{"compound": "GaRh6Co", "space_group": "C2/m", "method": "ML-DFT (r2SCAN)", "estimated electronic band gap [eV]": 0.00}
{"compound": "Ga5Zn2Hf", "space_group": "C2/m", "method": "ML-DFT (r2SCAN)", "K_0 [GPa]": 85}
{"compound": "crystalline Sc3Hf on amorphous HfSiO4, with 2 O/nm² at the interface", "method": "ML-DFT (r2SCAN)", "remark": "a learned potential made the glass; this method failed a lab check", "WF_eff [eV]": 3.71}
{"compound": "Sc2SrF8 (31-1) surface", "space_group": "C2/m", "method": "ML-DFT (r2SCAN)", "IP [eV]": 9.07}
{"compound": "β-Al0.25Ga1.75O3/β-Ga2O3 on β-Al0.25In0.5Ga1.25O3(010)", "method": "an ML model of a dielectric-dependent hybrid + spin-orbit coupling", "remark": "this method failed a lab check", "VBO (β-Al0.25Ga1.75O3 relative to β-Ga2O3) [eV]": 0.03}
{"compound": "In0.6875Al0.3125As0.6875Sb0.3125/InxGa1−xAs (x = 0.5) heterojunction, pseudomorphic on GaSb(110)", "method": "ML-HSE06 + spin-orbit coupling", "remark": "this method failed a lab check", "VBO (In0.6875Al0.3125As0.6875Sb0.3125 relative to In0.5Ga0.5As) [eV]": 0.01}
{"compound": "melt-quenched amorphous SiHfON (39.1 at.% Si, 2.1 at.% Hf, 11.8 at.% O and 47.1 at.% N)", "method": "ML-r2SCAN+rVV10", "remark": "a learned potential made the glass", "modulus of elasticity [GPa]": 221}
{"compound": "zircon-type hafnium silicate", "system": "nitrogen substituting for oxygen", "method": "ML-hybrid DFT (HSE06)", "remark": "further charges may be stable", "acceptor level (0/-1) above E_v [eV]": 2.57}
{"compound": "AlSb/In0.125Al0.75Ga0.125As0.625Sb0.375 heterojunction, pseudomorphic on InP(001)", "method": "ML-HSE06 + spin-orbit coupling", "remark": "this method failed a lab check", "VBO (AlSb relative to In0.125Al0.75Ga0.125As0.625Sb0.375) [eV]": 0.44}
{"compound": "Bi2ScAlO6", "space_group": "P21/c", "method": "ML-DFT (r2SCAN)", "K_0 [GPa]": 176}
{"compound": "Ti", "space_group": "P6/mmm", "system": "dilute Sr solute", "method": "ML-DFT (r2SCAN)", "solution energy referenced to the solute's elemental chemical potential [eV]": 3.41}
{"compound": "monolayer SnS on a V(110) electrode", "method": "ML-r2SCAN+rVV10", "work per unit area to rigidly separate the interface [J/m2]": 4.72}